Machine-learning estimates, not calculations

1. SiGe, ordered as zinc blende (the real alloy is random), nearest-neighbor pair of a Cr atom at an interstitial site and a V_Ge vacancy: ML-predicted HSE06 (remark: shallow levels aren't counted) energy of the -1/-2 transition above the valence band top 0.93 eV